# Neural-network predictions for possibly hypothetical materials (not simulated directly)

ML-r2SCAN with HSE06 band edges gives IrO2 on BeTe(001) (remark: this method failed a lab check) a p-SBH of 0.04 eV.